Estimated by a model fitted to DFT

Compound	Space group	System	Method	Remark	Result
B1 MgO	-	Nb_Mg-N_i pair	estimated HSE06	shallow levels aren't counted	ε(+1/0) referenced to the valence band edge 4.45 eV
HfO2	Pca21	1NN complex of one Lu atom in place of a host Hf atom with one C atom in place of a host O atom	estimated HSE06	shallow levels aren't counted	transition level above valence band (-1/-2) 3.44 eV
wurtzite AlN	P63mc	Sn_Al-W_Al complex	estimated HSE06	-	pair binding energy (Sn_Al(-1) + W_Al(0) → Sn_Al–W_Al(-1)) 0.9 eV
Si	-	complex of C in an interstitial position and vanadium in an interstitial position	ML-predicted hybrid DFT (HSE06)	shallow levels aren't counted	(0/1−) charge transition level above the VBM 1.06 eV